Surrogate-model predictions

θ-Al2O3, vacancy-mediated Sr_Al (V_Al partner) with charge -4; surrogate r2SCAN; migration enthalpy 2.98 eV
AlAs [F-43m], vacancy-mediated Ta diffusion, zinc-blende, on Al's site, paired with a vacancy of Al, charge -4; ML-estimated r2SCAN; migration enthalpy 2.12 eV
BeO, As in interstitial configuration, q = +1, wurtzite; ML-predicted r2SCAN; activation energy for migration 1.47 eV
rutile GeO2, interstitial B carrying total charge +3; surrogate HSE06; long-range migration barrier 1 eV